Approximate values from a learned model for materials that may not exist:

[ML-r²SCAN] Zr7Ag8Ge8Mo2C3 (P-3): θ_Debye = 341 K
[ML-r²SCAN] hexagonal Ti6RuSi2 (P-62m): θ_Debye = 500 K